Surrogate-model predictions

Task: estimate the ML-r2SCAN+rVV10 result for R-3m Ba3V2O8(01-12) on P-43m Cu3NbSe4(110).
Answer: interfacial work of separation 0.9 J m-2